{"compound": "SnWCoTa", "space_group": "I-4m2", "method": "ML-r²SCAN", "atomic volume [Å3/atom]": 16.3}